Surrogate-model predictions

Compound; Symmetry; Case; Theory; Remark; Result
ZrO2; P21/c; Mg on interstitial sites carrying total charge 0, monoclinic; ML-predicted r2SCAN; -; hopping barrier for long-range diffusion 2.05 eV
θ-Al2O3; -; Sn on Al's site next to a vacancy of O; surrogate HSE06; shallow levels aren't counted; depth of the +3/+1 level below the CBM 4.71 eV
monoclinic HfO2; -; Lu on Hf's site next to interstitial Fe; ML-HSE06; shallow levels aren't counted; +2/+1 level, VBM-referenced 2.1 eV
4H-SiC; P63mc; Cl on C's site next to vanadium (V, which isn't a vacancy) on C's site; surrogate HSE06; -; complex binding energy for Cl_{C}^{••} + vanadium_{C}^{•} → (Cl_{C}-vanadium_{C})^{•••} (isolated defects minus complex) 0.17 eV